Crystal  Symmetry  System  Method  E_surf [J/m2]
Dy3NTe3  P21/c  (11-1) surface  ML-r2SCAN+rVV10  0.64
ZnSiF6  P-31c  (0001) surface  ML-r²SCAN  0.62